Source of all values: a machine-learned model estimating the named method's output, not calculations or measurements. Some random noise has been added.

The ML-estimated HSE06 data give the pair binding energy (energy of the isolated neutral defects minus that of the neutral pair) for interstitial B and the Pd_Si substitutional defect side by side in Si (Fd-3m) as 3.56 eV.
The predicted defect-pair binding energy (all species neutral, positive for attraction) for a single Fe atom replacing Si with an extra O atom between lattice sites as its nearest neighbour in silicon, using ML-estimated HSE06, is about 0.4 eV.
Density functional theory with ML-estimated HSE06 puts the pair stabilization energy (energy saved by combining two neutral defects into a neutral complex) for one Ag atom in place of a host Ge atom directly beside an extra Cr atom between lattice sites in SiGe, ordered as zinc blende (the real alloy is random) at 1.6 eV.
If you need the stepwise interstitial binding energy for a monovacancy with three B substituted in its first shell in germanium after capturing a single Zn interstitial (remark: all defects neutral), ML-estimated HSE06 gives about 4.6 eV.
The table lists the ML-estimated HSE06 trap binding energy (last interstitial only, all species neutral, positive if trapped) for Ge containing an interstitial O atom attached to a vacancy decorated with three S on adjacent substitutional sites as 1.4 eV.
Question: For the Li_Ge substitutional defect directly beside an extra W atom between lattice sites in SiGe, ordered as zinc blende (the real alloy is random), what is the binding energy (energy released when two neutral defects form a neutral pair) in ML-estimated HSE06? Answer: 2.2 eV.
In the case of one O atom in place of a host Si atom and the O-on-Si substitution side by side in SiGe, the binding energy (energy released when two neutral defects form a neutral pair) from ML-estimated HSE06 is 1.04 eV.
The ML-estimated HSE06 stepwise interstitial binding energy for a complex of one vacancy and four Sb on adjoining lattice sites in silicon with the Co interstitial attached (remark: all defects neutral) is about 1.39 eV.
Q: What is the ML-estimated HSE06 defect-pair binding energy for a single Ni atom replacing Si with one Sc atom in an interstitial position as its nearest neighbour in SiGe (remark: all defects neutral)? A: 2.22 eV.
The ML-estimated HSE06 result for the interstitial-to-cluster binding energy of C at an interstitial site added to a monovacancy with three As substituted in its first shell in germanium (remark: all defects neutral) is about 1.6 eV.
Going by ML-estimated HSE06, the defect binding energy (pair and separate parts all uncharged, positive means bound) for a defect pair in SiGe, ordered as zinc blende (the real alloy is random) with a single Cd atom replacing Si next to the Fe_Si substitutional defect should be about 0.1 eV.
Turning to the Fe interstitial with Au on a host lattice site as its nearest neighbour in Ge, the ML-estimated HSE06 association energy (energy released on pairing, with all species neutral) amounts to about 1.0 eV.
Next is the Ti_i defect as a nearest neighbour of Mg on the Si sublattice in Si (Fd-3m), where ML-estimated HSE06 puts the binding energy (neutral pair relative to its separate neutral parts, positive if bound) at 2.50 eV.
For a defect pair in SiGe, ordered as zinc blende (the real alloy is random) with F at a site normally held by Si next to one Y atom in place of a host Ge atom, the ML-estimated HSE06 binding energy (drop in energy from two distant neutral defects to one neutral pair) is about 4.0 eV.
If you need the binding energy (drop in energy from two distant neutral defects to one neutral pair) for an extra Pd atom between lattice sites and Pt on a host lattice site side by side in Si, ML-estimated HSE06 gives about 1.7 eV.
The entry for a complex of La substituting for Ge and an extra Al atom between lattice sites at nearest-neighbour separation in SiGe, ordered as zinc blende (the real alloy is random) records the ML-estimated HSE06 pair binding strength (energy by which the neutral pair lies below its separate neutral constituents) as about 2.6 eV.
Evaluating the defect-defect binding energy for one Re atom in place of a host Ge atom directly beside Mo on the Ge sublattice in germanium (remark: all defects neutral) with ML-estimated HSE06 gives 1.5 eV.
